{"formula": "AcSnSe₃", "sg": "P2₁/c", "xc": "ML-GW (G₀W₀@r2SCAN)", "estimated Eg [eV]": 2.31}